These calculated values have been blurred a little, so none is exact.

Evaluating the CBM of Ba$_{4}$Ta$_{2}$O$_{9}$ relative to Bi$_{2}$Se$_{3}$ for P63/m Ba4Ta2O9(0001) on R-3m Bi2Se3(0001) with approximate r²SCAN+rVV10 with HSE06 band edges gives about 5.75 eV.
For the binding energy of the complex (neutral defects, positive means attraction) of interstitial F next to interstitial F in InGaZnO4 (P2/m, an ordered alloy) (remark: F_i can rearrange into a lower defect), approximate HSE06 yields about 2.71 eV.
For F on O's site next to Ti on Zr's site in monoclinic ZrO2 (P21/c), the lowest total energy found for defects 4.91 Å apart minus that of the nearest pair in the +1 charge state expected from approximate r2SCAN is 0.1 eV.
System: a complex of an oxygen vacancy and a silicon-for-hafnium substitution (VO–SiHf) in baddeleyite-type HfO$_{2}$; functional: approximate HSE06; transition level ε(-1/-2) measured down from the CBM: 0.5 eV.
[approximate HSE06] The binding energy of the complex (neutral defects, positive means attraction) for a complex of an oxygen vacancy and a silicon-for-hafnium substitution (VO–SiHf) in ferroelectric orthorhombic HfO$_{2}$ is 0.6 eV.
Turning to a complex of a germanium vacancy and a silicon-for-germanium substitution (VGe–SiGe) in rutile GeO$_{2}$ (remark: Si_Ge–v_Ge can rearrange into a lower defect), the approximate HSE06 metastable transition level ε(-1/-2) measured down from the CBM amounts to 1.54 eV.
According to approximate r²SCAN+rVV10, the work of interfacial separation for a zinc-blende BN(110)/body-centered cubic Ag$_{3}$PO$_{4}$(110) stack equals 1.39 J/m2.
The table lists the approximate r²SCAN+rVV10 with HSE06 band edges VBM of BN relative to ScOBr for ScOBr on BN (remark: this method failed a lab check: barrier for holes) as 1.57 eV.
This section concerns Cr migration by the interstitial mechanism in Si3N4 (P63/m, β-phase, charge +2, unpaired electrons: 4), whose E$_{m}$ along [0 0 1] in approximate HSE06 is 0.43 eV.
Next is B substituting for Si in plane 5 (site 2, 4 Si neighbors) at the a-Ti$_{0.50}$Si$_{0.50}$/Si interface, sample 10, where approximate r²SCAN (VASP, unrelaxed, k points: 2) puts the segregation energy relative to the bulk at about -0.41 eV.
